| Formula | Method | Remark | Result |
|---|---|---|---|
| a-Si0.46Al0.36Ta0.18O1.91 | ML-r2SCAN | a learned potential made the glass | estimated electronic band gap taking tail states into account 3.83 eV |
| amorphous silicon magnesium oxynitride (Si0.72Mg0.28O1.474N0.164) | ML-HSE06 | a learned potential made the glass | estimated electronic band gap taking tail states into account 4.81 eV |
| a-Se0.68As0.18S0.09Ge0.05 | ML-HSE06 | a learned potential made the glass | estimated bandgap energy with band tails omitted 2.27 eV |
| a-Si0.89Ta0.11O2.06 | ML-r2SCAN | a learned potential made the glass | estimated electronic band gap taking tail states into account 4.62 eV |
| amorphous Mg53Sb43La4 oxide | ML-HSE06 | a learned potential made the glass | estimated electronic band gap taking tail states into account 4.08 eV |
| SiO2–La2O3–MgO glass (91.2 mol% SiO2, 3.6 mol% La2O3, 5.2 mol% MgO) | ML-r2SCAN | a learned potential made the glass | estimated electronic band gap taking tail states into account 4.56 eV |
| amorphous silicon magnesium scandium oxynitride (Si0.48Mg0.38Sc0.14O1.246N0.203) | ML-r2SCAN | a learned potential made the glass | estimated electronic band gap taking tail states into account 3.54 eV |
| a-Si0.77Ti0.23Ox | ML-HSE06 | a learned potential made the glass | estimated electronic band gap taking tail states into account 5.03 eV |